Surrogate-model predictions

compound & functional & remark & result \\
\hline
I41/amd Mo2N(101) on P4/mmm CoPt(100) & surrogate r²SCAN+rVV10 & - & separation work 4.66 J/m2 \\
P63/mcm Zr5Ge3(0001) on F-43m GaAs(111)A & surrogate r²SCAN+rVV10 & this method failed a lab check: work of separation & separation work 2.53 J/m2 \\
Nb$_2$C(201)/WB$_2$(10$\bar{1}$2) & surrogate r²SCAN+rVV10 & - & separation work 5.15 J/m2 \\
Sr$_2$Ru$_3$O$_{10}$(10$\bar{1}$)/Ba$_2$MgWO$_6$(100) & surrogate r²SCAN+rVV10 & this method failed a lab check: work of separation & separation work 1.5 J/m2 \\
P-6m2 ZrTe(11-20) on P63/mmc CuScO2(10-10) & surrogate r²SCAN+rVV10 & this method failed a lab check: work of separation & separation work 1.09 J/m2 \\
Ag(110)/SrSn(010) & surrogate r²SCAN+rVV10 & - & separation work 1.2 J/m2 \\
ScB$_2$(10$\bar{1}$1)/RbLaO$_2$(10$\bar{1}$4) & surrogate r²SCAN+rVV10 & this method failed a lab check: work of separation & separation work 0.85 J/m2 \\
ScAl$_3$(110)/ScVO$_4$(101) & surrogate r²SCAN+rVV10 & this method failed a lab check: work of separation & separation work 1.68 J/m2 \\
LaNi$_2$(110)/Ba$_3$SiO$_5$(112) & surrogate r²SCAN+rVV10 & this method failed a lab check: work of separation & separation work 1.5 J/m2 \\
La(001) on BaO(110) (rock salt structure) & surrogate r²SCAN+rVV10 & this method failed a lab check: a work of adhesion's change between two substrates & ideal work of separation (W$_{sep}$) 1.44 J/m2 \\
RbTbS$_2$(10$\bar{1}$4)/cubic SrZrO$_3$(110) & surrogate r²SCAN+rVV10 & - & separation work 0.89 J/m2 \\
Cmcm YSi(001) on Pnma Pt2Ge3(100) & surrogate r²SCAN+rVV10 & - & separation work 2.8 J/m2 \\
AlB2-type YSi$_2$(10$\bar{1}$1)/Na(100) & surrogate r²SCAN+rVV10 & - & separation work 0.82 J/m2 \\
CuAu(001)/KCl(100) & surrogate r²SCAN+rVV10 & this method failed a lab check: work of separation & separation work 0.56 J/m2 \\
TiIr$_3$(100)/TbZn(100) & surrogate r²SCAN+rVV10 & - & separation work 4.77 J/m2 \\
Bi(0001)/TbMg(110) & surrogate r²SCAN+rVV10 & - & separation work 1.44 J/m2 \\
Ir(111) on a V$_2$O$_5$(001) (shcherbinaite structure) substrate & surrogate r²SCAN+rVV10 & this method failed a lab check: a work of adhesion's change between two substrates & ideal work of separation (W$_{sep}$) 0.96 J/m2 \\
P63/mmc GaS(0001) on Cmce KO(111) & surrogate r²SCAN+rVV10 & - & separation work 0.26 J/m2 \\
Ac(100)/Nb$_3$Au(100) & surrogate r²SCAN+rVV10 & - & separation work 2.66 J/m2 \\
film of Mo3Ge(100) [Pm-3n] on Rb2PtCl6(100) [Fm-3m] & surrogate r²SCAN+rVV10 & this method failed a lab check: work of separation & separation work 0.74 J/m2 \\
NaI(110)/LiBr(100) & surrogate r²SCAN+rVV10 & - & separation work 0.23 J/m2 \\
BaAg$_2$(121)/ThGe(100) & surrogate r²SCAN+rVV10 & - & separation work 1.38 J/m2 \\
V$_5$Si$_3$(100)/OsSb$_2$(110) & surrogate r²SCAN+rVV10 & this method failed a lab check: work of separation & separation work 2.99 J/m2 \\
P63/mmc Ti(0001) on Pm-3m TbZn(100) & surrogate r²SCAN+rVV10 & - & separation work 3.43 J/m2 \\
Pm(0001)/SrMg$_2$N$_2$(0001) & surrogate r²SCAN+rVV10 & this method failed a lab check: work of separation & separation work 1.88 J/m2 \\
Pmn21 TaIrTe4(001) on Cmcm LaRh(010) & surrogate r²SCAN+rVV10 & - & separation work 1.24 J/m2 \\
CoAl(110) on a Sr-ended SrHfO$_3$(101) (orthorhombic perovskite structure) substrate & surrogate r²SCAN+rVV10 & this method failed a lab check: a work of adhesion's change between two substrates & ideal work of separation (W$_{sep}$) 1.24 J/m2 \\
TiB(001)/Ag$_3$Sn(001) & surrogate r²SCAN+rVV10 & - & separation work 2.66 J/m2 \\
NbPd$_3$(001)/YIr$_2$(111) & surrogate r²SCAN+rVV10 & - & separation work 4.09 J/m2 \\
Ti$_3$O(0001)/Cu$_3$Au(100) & surrogate r²SCAN+rVV10 & - & separation work 4.42 J/m2 \\
Im-3m Mo(100) on Pbcn FeAl3Si2(100) & surrogate r²SCAN+rVV10 & - & separation work 4.35 J/m2 \\
MnBi(10$\bar{1}$0)/WSi$_2$(001) & surrogate r²SCAN+rVV10 & - & separation work 1.55 J/m2 \\